Surrogate-model predictions

[ML-r²SCAN+rVV10] hexagonal LaZn5(0001) grown on rhombohedral NdAlO3(0001) (remark: this method failed a lab check: work of separation): work of interfacial separation = 1.28 J m⁻²
[ML-r²SCAN+rVV10] tetragonal PdHg(101) grown on orthorhombic Pd2B(010): work of interfacial separation = 2.6 J m⁻²
[ML-r²SCAN+rVV10] tetragonal Hf3Te2(001) grown on 4H SiC(11-20) (remark: this method failed a lab check: work of separation): work of interfacial separation = 0.68 J m⁻²
[ML-r²SCAN+rVV10] Im-3m W(100) on I4/mcm RbN3(001) (remark: this method failed a lab check: work of separation): work of interfacial separation = 1.83 J m⁻²
[ML-r²SCAN+rVV10] tetragonal AcOCl(001) grown on tetragonal ZnF2(100): work of interfacial separation = 0.91 J m⁻²
[ML-r²SCAN+rVV10] fcc Th(111) grown on tetragonal YPO4(100) (remark: this method failed a lab check: work of separation): work of interfacial separation = 1.2 J m⁻²
[ML-r²SCAN+rVV10] Im-3m K(100) on Pm-3m HfRu(100): work of interfacial separation = 1.22 J m⁻²
[ML-r²SCAN+rVV10] cubic VN(100) grown on cubic SrMg(100): work of interfacial separation = 1.53 J m⁻²
[ML-r²SCAN+rVV10] bcc Cs(100) grown on δ-NbN(100): work of interfacial separation = 0.56 J m⁻²
[ML-r²SCAN+rVV10] La(001)/corundum-type Al2O3(0001) stack (remark: this method failed a lab check: a work of adhesion's change between two substrates): work of separation (WoS) = 1.79 J m⁻²
[ML-r²SCAN+rVV10] cubic LaRh2(111) grown on tetragonal InPS4(100) (remark: this method failed a lab check: work of separation): work of interfacial separation = 3.07 J m⁻²
[ML-r²SCAN+rVV10] Ca(001)/TiN(110) stack (remark: this method has passed no lab check, and failed one on pairs that react): work of separation (WoS) = 2.52 J m⁻²
[ML-r²SCAN+rVV10] Mo(110)/baddeleyite-type HfO2(001) stack (remark: this method failed a lab check: a work of adhesion's change between two substrates): work of separation (WoS) = 2.14 J m⁻²
[ML-r²SCAN+rVV10] CuPd(110)/β-silicon nitride-type Si3N4(10−10) stack (remark: this method failed its lab check): work of separation (WoS) = 2.31 J m⁻²
[ML-r²SCAN+rVV10] I-4 Ni3P(100) on P42/mnm MgH2(100) (remark: this method failed a lab check: work of separation): work of interfacial separation = 2.05 J m⁻²
[ML-r²SCAN+rVV10] cubic HfN(100) grown on rock-salt PaAs(100): work of interfacial separation = 1.62 J m⁻²
[ML-r²SCAN+rVV10] Pm-3m Ba3SnO(111) on F-43m GaAs(111)A (remark: this method failed a lab check: work of separation): work of interfacial separation = 1.66 J m⁻²
[ML-r²SCAN+rVV10] B2 TiTc(100) grown on rhombohedral RbLaO2(0001) (remark: this method failed a lab check: work of separation): work of interfacial separation = 0.46 J m⁻²
[ML-r²SCAN+rVV10] cubic Cu3Au(111) grown on hexagonal Ta3AlC2(0001): work of interfacial separation = 4.03 J m⁻²
[ML-r²SCAN+rVV10] P63/mmc Mg(0001) on I4/mmm KAgO(101) (remark: this method failed a lab check: work of separation): work of interfacial separation = 0.8 J m⁻²
[ML-r²SCAN+rVV10] bcc W(110) grown on orthorhombic HfSi(001): work of interfacial separation = 3.99 J m⁻²
[ML-r²SCAN+rVV10] P6222 TaGe2(0001) on Fddd TiSi2(001): work of interfacial separation = 4.39 J m⁻²
[ML-r²SCAN+rVV10] cubic CoGa(111) grown on trigonal La2O3(01-11) (remark: this method failed a lab check: work of separation): work of interfacial separation = 1.78 J m⁻²
[ML-r²SCAN+rVV10] Fm-3m YH2(110) on R-3 ZnSnF6(01-12) (remark: this method failed a lab check: work of separation): work of interfacial separation = 3.94 J m⁻²
[ML-r²SCAN+rVV10] fcc Ag(100) grown on tetragonal BaSe3(001) (remark: this method failed a lab check: work of separation): work of interfacial separation = 1.19 J m⁻²
[ML-r²SCAN+rVV10] monoclinic ZrSe3(001) grown on tetragonal ScVO4(101): work of interfacial separation = 0.37 J m⁻²
[ML-r²SCAN+rVV10] F-43m AlSb(110) on R-3c LaAlO3(11-20): work of interfacial separation = 1.28 J m⁻²
[ML-r²SCAN+rVV10] rhombohedral MoB2(10-14) grown on cubic Laves phase PrPt2(100): work of interfacial separation = 3.05 J m⁻²
[ML-r²SCAN+rVV10] P63/mmc WS2(0001) on Pnma CaSnO3(100): work of interfacial separation = 0.36 J m⁻²
[ML-r²SCAN+rVV10] hexagonal YCu5(11-21) grown on tetragonal Mn2Au(001): work of interfacial separation = 2.66 J m⁻²
[ML-r²SCAN+rVV10] trigonal Co2AlSi2(11-20) grown on L12 VIr3(111): work of interfacial separation = 4.44 J m⁻²
[ML-r²SCAN+rVV10] hexagonal LaGa2(10-11) grown on cubic TaN(100): work of interfacial separation = 1.65 J m⁻²